compound; space group; functional; result
triclinic Si17H13BF2N2S; P-1; ML-r2SCAN+rVV10; effective mass of a hole (m*h) 2.19 m_e
monoclinic KIn3S5; C2/m; ML-r2SCAN, without spin-orbit coupling, averaged at 300 K, over all directions; avg. mh* 1.72 m_e
orthorhombic niobium pentoxide (Nb2O5); Pmmn; ML-DFT-r2SCAN; effective mass of a hole (m*h) 2.61 m_e
Na2Pb2TeSe2; R3m; ML-DFT-r2SCAN; effective mass of a hole (m*h) 0.58 m_e
orthorhombic Ca3As4; Fdd2; ML-r2SCAN+rVV10; effective mass of a hole (m*h) 1.14 m_e
trigonal NaTlCeCl6; P-31c; ML-r2SCAN+rVV10; effective mass of a hole (m*h) 1.56 m_e
orthorhombic Ca2OsH6; Fmm2; ML-DFT-r2SCAN; effective mass of a hole (m*h) 9.1 m_e
triclinic La3AgSb2Te2; P1; ML-r2SCAN+rVV10; effective mass of a hole (m*h) 0.56 m_e
monoclinic Sr3Ce2HfAs6; C2/m; ML-r2SCAN+rVV10; effective mass of a hole (m*h) 0.90 m_e
orthorhombic BaLu2Te4; Pnma; ML-DFT-r2SCAN; effective mass of a hole (m*h) 0.48 m_e
monoclinic ordered Cs1.5Li0.5PaS3; C2/m; ML-r2SCAN+rVV10; effective mass of a hole (m*h) 41 m_e
monoclinic Mg2NiMoO6; Cm; ML-DFT-r2SCAN; effective mass of a hole (m*h) 3.7 m_e
tetragonal MgBe2Hg2Te7; I-4; ML-HSE06 with spin-orbit coupling where it matters, averaged at 300 K, over all directions; average hole effective mass (HSE06) 0.53 m_e
triclinic Gd2CrPO8; P-1; ML-r2SCAN+U; effective mass of a hole (m*h) 5.4 m_e
trigonal Ga11AlO18; P3; ML-DFT-r2SCAN; effective mass of a hole (m*h) 5.6 m_e
tetragonal RbCO; I4/mmm; ML-DFT-r2SCAN; effective mass of a hole (m*h) 4.4 m_e